Surrogate-model predictions

Calculations on the F_O-Cu_i complex in monoclinic HfO2 with ML-estimated HSE06 (remark: shallow levels aren't counted) yield a (+2/0) level measured from the valence band maximum of 4.49 eV.